Q: What does ML-r2SCAN give for La3MgO (Pm-3m)?
A: The bulk resistivity at room temperature is 27.1 uOhm cm.

Task: estimate the ML-r2SCAN result for Hf2Ti14Ge3N20 (P21).
Answer: bulk resistivity at room temperature 54 uOhm cm